ML-HSE06 + spin-orbit coupling gives AlP/ZnS0.25Te0.75 on In0.3125Ga0.6875As(110) (remark: this method failed a lab check) a CBO (ZnS₀.₂₅Te₀.₇₅ relative to AlP) of 0.53 eV.